Mg(N3)2 [Fddd] / ML-DFT-r2SCAN (remark: without LO-TO splitting) / top zone-centre optical mode 2339 cm-1
Al2CrF9 [P-3m1, trigonal] / ML-r2SCAN+U (remark: without LO-TO splitting) / top zone-centre optical mode 748 cm-1
Zn3Si5Ge2As8 [I-42d, tetragonal] / ML-r2SCANh (remark: without LO-TO splitting) / top zone-centre optical mode 441 cm-1
RbMnF3 (rubidium manganese fluoride) [Pm-3m, cubic] / ML-r2SCAN+U (remark: without LO-TO splitting) / top zone-centre optical mode 370 cm-1
Mg3Ga6Si3GeSb12N [P-1, triclinic] / ML-DFT-r2SCAN (remark: without LO-TO splitting) / top zone-centre optical mode 564 cm-1
SiRbF5 [P1] / ML-r2SCAN+rVV10 (remark: without LO-TO splitting) / top zone-centre optical mode 852 cm-1
C4H2Cl2O3 [P-1] / ML-DFT-r2SCAN (remark: without LO-TO splitting) / top zone-centre optical mode 2971 cm-1
Ga2Ti2TaNbO12 [Cmm2, orthorhombic] / ML-DFT-r2SCAN (remark: without LO-TO splitting) / top zone-centre optical mode 849 cm-1
Na3Ni(CO3)(VO4) [P-1, triclinic] / ML-r2SCAN+U (remark: without LO-TO splitting) / top zone-centre optical mode 1471 cm-1
ZrSnRuO6 [Fddd, orthorhombic] / ML-DFT-r2SCAN (remark: without LO-TO splitting) / top zone-centre optical mode 760 cm-1
Sr2Pb2CuFeO6 [Pnc2, orthorhombic] / ML-r2SCAN+U (remark: without LO-TO splitting) / top zone-centre optical mode 668 cm-1
CaSc2S4 [Pnma] / ML-DFT-r2SCAN (remark: without LO-TO splitting) / top zone-centre optical mode 387 cm-1
MgAs2O6 [Pbcn, orthorhombic] / ML-DFT-r2SCAN (remark: without LO-TO splitting) / top zone-centre optical mode 848 cm-1
AlGa2Cu4Si6Ir2 [P321] / ML-DFT-r2SCAN (remark: without LO-TO splitting) / top zone-centre optical mode 412 cm-1
La4ZrTa6Cl4O22 [P4_2/m, tetragonal] / ML-DFT-r2SCAN (remark: without LO-TO splitting) / top zone-centre optical mode 919 cm-1
PtAuC2N2 [C2/m, monoclinic] / ML-DFT-r2SCAN (remark: without LO-TO splitting) / top zone-centre optical mode 2442 cm-1
C7H7MnB7O [Cc, monoclinic] / ML-r2SCAN+rVV10 (remark: without LO-TO splitting) / top zone-centre optical mode 3052 cm-1
ordered SrTe0.8Se0.2 [I4/mmm, tetragonal] / ML-r2SCAN+rVV10 (remark: without LO-TO splitting) / top zone-centre optical mode 162 cm-1
pyrochlore samarium dititanate / ML-DFT-HSE06 (remark: without LO-TO splitting) / top zone-centre optical mode 787 cm-1
V6RuRh [Cmmm] / ML-DFT-r2SCAN (remark: without LO-TO splitting) / top zone-centre optical mode 344 cm-1
KCoO2 [P6_3/mmc, hexagonal] / ML-r2SCAN+U (remark: without LO-TO splitting) / top zone-centre optical mode 630 cm-1
Hf3Ge2B4 [P-3m1, trigonal] / ML-DFT-r2SCAN (remark: without LO-TO splitting) / top zone-centre optical mode 736 cm-1
AgBiSe2 (silver bismuth selenide) [R-3m, rhombohedral] / ML-DFT-r2SCAN (remark: without LO-TO splitting) / top zone-centre optical mode 156 cm-1
Ba2Ti7O16 [R-3] / ML-r2SCAN0 (remark: without LO-TO splitting) / top zone-centre optical mode 830 cm-1
Ba3Cu2Al2F16 [P2_1, monoclinic] / ML-DFT-r2SCAN (remark: without LO-TO splitting) / top zone-centre optical mode 679 cm-1
Mg2BC3O5N3 [R3, rhombohedral] / ML-DFT-HSE06 (remark: without LO-TO splitting) / top zone-centre optical mode 1818 cm-1
Na2ScSbTe4 [P2/m, monoclinic] / ML-r2SCAN+rVV10 (remark: without LO-TO splitting) / top zone-centre optical mode 219 cm-1
Ag3Sb2Cl9 [P-3m1, trigonal] / ML-r2SCAN+rVV10 (remark: without LO-TO splitting) / top zone-centre optical mode 285 cm-1
Ta2TiMnNb2ZnFe [R3m] / ML-DFT-r2SCAN (remark: without LO-TO splitting) / top zone-centre optical mode 306 cm-1
CaMoO4 (calcium molybdate) [I4_1/a, tetragonal] / ML-r2SCANh (remark: without LO-TO splitting) / top zone-centre optical mode 927 cm-1
Sc2HgO4 [C2/m, monoclinic] / ML-DFT-r2SCAN (remark: without LO-TO splitting) / top zone-centre optical mode 690 cm-1
CuAlCSCl4 [P-1] / ML-r2SCAN+rVV10 (remark: without LO-TO splitting) / top zone-centre optical mode 1583 cm-1